# Learned estimates of DFT results for materials that may not exist

ML-r²SCAN gives Zn3MoO6 in C2/c (temp. 300 K) an isotopically pure lattice thermal conductivity of 1.91 W m-1 K-1.
ML-r2SCAN+rVV10 predicts that Cs2CaCdSb2 in P-4m2 has an effective mass of holes of 1.06 m0.
ML-r2SCAN+rVV10 predicts that the Ca (001)–TaB (101) interface (remark: this method failed a lab check) has a work of separation of 2.07 J m⁻².
ML-HSE06 gives glassy Sc-Si-Ta-O-N (cation ratio Sc:Si:Ta = 55:32:13, N/(N+O) = 0.34) (remark: a learned potential made the glass) a predicted E_gap (incl. tail states) of 3.88 eV.
ML-r²SCAN gives amorphous SiO2/HfO2 with an oxide layer of 75% V and 25% Be (remark: a learned potential made the glass; this method failed a lab check; the HfO2 is largely crystalline) a ΔVt of -0.088 V.
ML-r2SCAN+rVV10 with HSE06 band edges gives interstitial hydrogen (H(i)) in ordered WSe0.5S1.5 in Pm (in the growth environment that most promotes this defect) (remark: further charges may be stable) a formation energy (E_F = E_g/2) of 2.09 eV.
ML-r²SCAN gives Li7CrN4 in P-43m a formation enthalpy of -0.67 eV per atom.
ML-r2SCAN+rVV10 predicts that ScTa3GaSbO9 (0001) in P6322 has a surface energy γ of 0.48 J m⁻².
ML-HSE06 + SOC gives an Al0.25Ga0.75Sb/In0.25Al0.625Ga0.125As0.3125Sb0.6875 heterostructure, strained to InAs (110) (remark: this method failed a lab check) a conduction band discontinuity ΔE_c (positive if higher in In0.25Al0.625Ga0.125As0.3125Sb0.6875) of 0.00 eV.
ML-r2SCAN+rVV10 with HSE06 band edges predicts that cubic CoAl (111) on top of tetragonal PdSe (110) (remark: this method failed a lab check) has an n-type barrier height of 0.06 eV.
ML-r²SCAN gives Ir3Ag2Au4 in C2/m a formation enthalpy of 0.14 eV per atom.
ML-r2SCAN+rVV10 gives amorphous Si67Zr19Al14 oxide (remark: a learned potential made the glass) a formation energy E_f of -3.10 eV per atom.